# Values estimated by a neural network for real and hypothetical materials

ML-r2SCAN meta-GGA run on hexagonal intermetallic Sr2Zn2InGa in P63mc, hexagonal finished: B_0 = 42 GPa
ML-r2SCAN meta-GGA run on hexagonal Nb4AuIrS2 (niobium gold iridium sulfide) in P-6m2, hexagonal finished: B_0 = 182 GPa